Surrogate-model predictions

| compound | theory | remark | work per unit area to separate the interface into two free surfaces [J/m2] |
|---|---|---|---|
| orthorhombic PtGe(001) on monoclinic HfSe3(101) | ML-estimated r²SCAN+rVV10 | this method failed a lab check: work of separation | 0.99 |